{"compound": "HfMoMn intermetallic", "space_group": "Imma", "method": "ML-r2SCAN", "estimated band gap [eV]": 0.00}
{"compound": "amorphous SiO2/HfO2 with an oxide layer of 75% Y and 25% Li", "method": "ML-r2SCAN", "remark": "a learned potential made the glass; this method failed a lab check; the HfO2 is largely crystalline", "threshold shift [V]": -0.562}
{"compound": "PrGeZn", "space_group": "P63/mmc", "system": "(10-11) surface", "method": "ML-r2SCAN", "surface energy [J/m2]": 1.21}
{"compound": "Y4ZnGaGe6Pt8", "space_group": "C2/m", "system": "one gallium and one germanium atom with their lattice sites swapped, charge: 0", "method": "ML-r2SCAN", "energy to exchange two nearby atoms [eV]": -0.12}
{"compound": "Li2ZnGa2GeS7", "space_group": "P-1", "method": "ML-r2SCANh", "remark": "without LO-TO splitting", "highest zone-center phonon [cm-1]": 434}
{"compound": "amorphous Hf54N46 oxide", "method": "ML-r2SCAN+rVV10", "remark": "a learned potential made the glass", "density [g/cm³]": 6.70}
{"compound": "Pt2Be intermetallic", "space_group": "I4/mcm", "method": "ML-r2SCAN", "formation energy [eV/atom]": -0.53}
{"compound": "Sr2Ca3Sn5Ge5 (strontium calcium tin germanide)", "space_group": "P6mm", "method": "ML-r2SCAN+rVV10", "plasma frequency [eV]": 1.36}
{"compound": "Mg (0001) on a calcite-structured MgCO3 (10−14) substrate", "method": "ML-r2SCAN+rVV10", "remark": "this method failed a lab check", "work of separation [J/m²]": 0.38}
{"compound": "amorphous Ti0.67Hf0.33O2", "method": "ML-r2SCAN", "remark": "a learned potential made the glass", "static dielectric constant": 26.1}
{"compound": "YCa2FeC", "space_group": "R3", "method": "ML-r2SCAN", "formation energy [eV/atom]": -0.02}
{"compound": "Li8Se4S7O", "space_group": "I-4", "system": "(100) slab", "method": "ML-r2SCAN+D4", "ionization potential [eV]": 5.39}
{"compound": "amorphous SiO2/HfO2 with an oxide layer of 50% In and 50% Th", "method": "ML-r2SCAN", "remark": "a learned potential made the glass; this method failed a lab check; the HfO2 is largely crystalline", "threshold shift [V]": -0.214}
{"compound": "Mg2Ga2O5 (magnesium gallium oxide)", "space_group": "P-1", "method": "ML-r2SCAN", "mean lattice thermal conductivity with one isotope of each element at 300 K by the Boltzmann equation in r2SCAN [W/(m K)]": 10.7}
{"compound": "amorphous ZrO2 with a FeRu overlayer", "method": "ML-r2SCAN", "remark": "a learned potential made the glass", "unrelaxed work of separation [J/m²]": 2.12}
{"compound": "VCo2Ni intermetallic", "space_group": "P4/mmm", "method": "ML-PBEsol with spin–orbit coupling", "resistivity at 300 K [μΩ cm]": 16.1}
{"compound": "Ca3Ga2As2S2", "space_group": "P63/mmc", "system": "neutral S vacancy, S-rich", "method": "ML-r2SCAN", "formation energy [eV]": 5.40}
{"compound": "Ta3Ni4WTe4 (tantalum nickel tungsten telluride)", "space_group": "P2/m", "system": "(102) slab", "method": "ML-r2SCAN", "adsorption energy of S by r2SCAN [eV]": -1.29}
{"compound": "amorphous HfSiO4 with a crystalline WN overlayer", "method": "ML-r2SCAN", "remark": "a learned potential made the glass", "unrelaxed work of separation [J/m²]": 1.38}
{"compound": "amorphous H-Si-N-C (35 at.% Si, 17 at.% N and 13 at.% C, balance H, density 1.856 g/cm³)", "method": "ML-r2SCAN", "remark": "a learned potential made the glass", "static dielectric constant": 5.65}
{"compound": "Li2CeP2 (0001) deposited on YOF (0001), lattice match 2", "method": "ML-r2SCAN+rVV10", "remark": "this method failed a lab check", "work of separation [J/m²]": 0.45}
{"compound": "Co (0001) on an antifluorite-structured Li2O (110) substrate", "method": "ML-r2SCAN+rVV10", "remark": "this method failed a lab check", "work of separation [J/m²]": 1.23}
{"compound": "HfSiO4", "space_group": "I41/a", "system": "hydrogen in an interstitial position", "method": "an ML model of the study of a defect (r2SCAN, against HSE06's band edges)", "remark": "further charges may be stable", "defect's formation energy in mid-gap, under the growth that favours it [eV]": 1.84}
{"compound": "CuGa intermetallic", "space_group": "P63/mmc", "system": "(11-22) slab", "method": "an ML model of the study of adsorption in HSE06 (starting from r2SCAN's structures)", "adsorption energy of CO by HSE06 [eV]": -0.47}